Surrogate-model predictions

## monoclinic HfO2, (V(Hf)–I(O)) defect complex
ML-predicted hybrid DFT (HSE06) results
remark: shallow levels aren't counted
trap level Et − Ev (+1/-1): 2.23 eV